Properties predicted by machine learning for possibly hypothetical materials (not simulated directly).

[ML-DFT-r2SCAN] LiSmO2 (#14) (remark: without LO-TO splitting): top zone-centre optical mode = 620 cm-1
[ML-r2SCAN with HSE06 band edges] BaO (barium monoxide) (#194), Si_O defect (remark: further charges may be stable): (0/+1) level relative to the valence band maximum = 2.14 eV
[ML-DFT-r2SCAN] V2RuPt (#65): shear elastic modulus = 120 GPa
[ML-r2SCAN+rVV10 with HSE06 band edges] hexagonal LaSeF (10-10) on monoclinic HfO2 (10-1): VBM of LaSeF relative to HfO2 = 1.81 eV
[ML-DFT-r2SCAN] CuAl2O4 (copper aluminate) (#141): ΔE_f = -2.54 eV/atom
[ML-DFT-r2SCAN] Al2Ga3H5Br5N5 (#156): electronic contribution to the dielectric constant from r2SCAN = 3.60
[ML-r2SCAN+rVV10] Al3Sc (111)/B-terminated rhenium diboride-structured ReB2 (0001) (remark: this method failed a lab check): work of separation (WoS) = 2.63 J/m2
[ML-DFT-r2SCAN] La12Cu15Pd4Pt2 (#71): shear elastic modulus = 18.7 GPa
[ML-PBEsol+U] Sr4OsO6 (#167): low-frequency dielectric constant = 16.6
[ML-DFT-r2SCAN] AlNbO4 (aluminium niobate) (#109), temperature: 300: isotopically pure average lattice thermal conductivity at room temperature (r2SCAN, BTE) = 6.4 W/(m·K)
[ML-DFT-r2SCAN] film of Lu3Zr on a-HfO2 (remark: a learned potential made the glass; this method failed a lab check): effective work function of the metal on the dielectric = 3.33 eV
[ML-r2SCAN+rVV10 with HSE06 band edges] Tl (0001)/ZrS2 monolayer contact (remark: this method failed a lab check): n-SBH = 0.28 eV